Predictions of a model fitted to DFT for materials that may not exist.

Crystal  Space group  Functional  Predicted E_g^SOC [eV]
CaFe2O4-type BaLa2O4  -  ML-DFT-HSE06  4.5
Pa5TaTi2  I4/mcm  ML-DFT-r2SCAN  0.0